Values estimated by a neural network for possibly hypothetical materials (not calculations):

LaRh2Si (Fm-3m), (210) surface by ML-r²SCAN -> work function 2.96 eV
CrY₂ intermetallic (Immm, No. 71), (110) face by ML-r²SCAN -> work function 3.29 eV